Machine-learning estimates, not calculations

| compound | symmetry | case | theory | remark | result |
|---|---|---|---|---|---|
| monoclinic gallia | - | Mo<sub>Ga</sub>–O<sub>i</sub> | surrogate DFT-HSE06 | shallow levels aren't counted | transition level above valence band (+2/+1) 1.36 eV |
| 4H-carborundum | - | vacancy-mediated S diffusion on the C sublattice, charge state 0 | ML-predicted DFT-r2SCAN | - | migration barrier 3.62 eV |
| c-elemental silicon | - | Cu<sub>Si</sub>–P<sub>Si</sub> | ML-DFT-HSE06 | shallow levels aren't counted | transition level above valence band (+1/0) 0.09 eV |
| C (carbon) | Fd-3m | B<sub>C</sub>–V<sub>C</sub> | ML-DFT-HSE06 | - | binding energy (positive if they attract) (Fermi level at the valence band's top) 3.79 eV |